| compound | symmetry | case | theory | remark | result |
|---|---|---|---|---|---|
| BiSbSe3 | R3m, rhombohedral | interstitial bismuth (Bi_i) | ML-HSE06 | further charges may be stable | (+1/0) level relative to the valence band maximum 0.70 eV |
| a-Si28As20Se52 (at.%) | - | - | ML-r²SCAN+rVV10 | a learned potential made the glass | density 3.52 g/cm3 |
| Pm-3m TmIn3(100) on Fm-3m CaS(100), fit 2 | - | - | ML-r²SCAN+rVV10 with HSE06 band edges | this method failed a lab check; 4f levels left out | electron injection barrier 0.45 eV |
| a-Sn0.8B0.2O1.38N0.35 deposited on GaAs | - | - | ML-r²SCAN with hybrid band edges | a learned potential made the glass; this method failed a lab check | CBO (insulator relative to the semiconductor) -0.15 eV |
| P63/mmc MoTe2(0001) on Fm-3m Na2Se(111) | - | - | ML-r²SCAN+rVV10 with HSE06 band edges | - | ΔE_v (film relative to the substrate) -0.15 eV |
| Ba7Zr(BO3)6 | R-3 | Eu on Ba's site, in the growth that favours it most | ML-r²SCAN with HSE06 band edges | further charges may be stable | defect formation energy at mid-gap -0.05 eV |
| AcZrAs2IrPt | P213 | - | ML-r2SCAN | without LO-TO splitting | maximum zone-center phonon frequency (no LO-TO splitting) 239 1/cm |
| amorphous Si54Ti27Al19 oxide | - | - | an ML model of a learned potential | - | density 2.61 g/cm3 |
| Ir(001)/LiTaO3(11−20) interface | - | - | ML-r²SCAN+rVV10 with HSE06 band edges | - | electron injection barrier 1.94 eV |
| a-Ta2O5–TiO2–GeO2 (25.8 mol% Ta2O5, 50.3 mol% TiO2, 23.9 mol% GeO2) | - | - | ML-r²SCAN+rVV10 | a learned potential made the glass | formation energy -2.88 eV/atom |
| LaCoB | P4/nmm, tetragonal | (100) surface | ML-PBEsol | - | electron work function 2.97 eV |
| CaPdZnGe2 | I-4m2 | - | ML-r2SCAN | - | free-carrier plasma frequency 5.24 eV |
| Ba2ZnCu2Ru2Se2O8 | P-1, triclinic | - | ML-r²SCAN and PBEsol+U | - | static dielectric constant κ 17.0 |
| HfIr3/F-terminated diamond(001) | - | - | ML-r2SCAN | - | interfacial energy σ -1.54 J/m2 |
| amorphous Nb75Ge18Al7 oxide | - | - | ML-r²SCAN with HSE06's shift | a learned potential made the glass; this method failed a lab check | predicted Tauc-plot optical bandgap 4.28 eV |
| RbAu(110)/SrN2O6(111) | - | - | ML-r²SCAN+rVV10 with HSE06 band edges | - | ΔE_v (film relative to the substrate) 5.36 eV |